Approximate values: calculated results with some random noise added.

For C migration by the vacancy mechanism in HfO2 (Pca21, polar orthorhombic, on O's site, paired with a vacancy of O, charge 0), we find the approximate DFT (r2SCAN) migration energy (Em) parallel to [0 0 1] to be about 1.40 eV.
Next is diffusion of the Ta_Ti-Va_Ti complex in hcp Ti (P6_3/mmc), where approximate DFT (r2SCAN) puts the activation energy for diffusion (Ea) at about 3.0 eV.
The approximate r2SCAN with HSE06 band edges number for the n-type SBH of the NbGa3/indium arsenide (100) metal-semiconductor junction (remark: this method failed its lab check) is about 0.10 eV.
Going by approximate r2SCAN+rVV10 with HSE06 band edges, the n-type SBH for P6_3/mmc titanium(10-10)/P3_221 silica(01-11) (remark: this method failed a lab check: a barrier's change between two metals on one substrate) should be about 2.22 eV.
Evaluating the E(+7/+5) - E_VBM for a C–C defect pair (CO–CAl) in α-Al2O3 (R-3c) (remark: the host may rearrange around C_Al–C_O(+7); C_Al–C_O(+7) may not be converged; C_Al–C_O(+5) may not be converged; the host may rearrange around C_Al–C_O(+5); a level of C_Al–C_O may be missing) with approximate PBE0 gives 0.39 eV.
In the case of the Fddd RuAl2(001)/Cmce potassium peroxide (111) interface, the conduction-band offset (RuAl2 minus KO) from approximate r2SCAN+rVV10 with HSE06 band edges is -2.49 eV.
Within the approximate r2SCAN with HSE06 band edges approximation, the p-type SBH for the MgIr2/4H-SiC(000-1) metal-semiconductor junction (remark: this method failed its lab check) takes the value about 2.0 eV.
For Ni hopping between interstitial positions in cuprite Cu2O (Pn-3m, q = +1, unpaired electrons: 1), approximate hybrid DFT (HSE06) gives the ΔEm for 3D migration as about 0.1 eV.
Note that the approximate DFT (r2SCAN) minimum computed energy of the pair at 4.56 Å relative to the pair at its shortest separation (total charge +1) for a vacancy–N defect pair (VO–NO) in hexagonal La2O3 (P-3m1) (remark: a level of N_O–v_O may be missing) is about -0.1 eV.
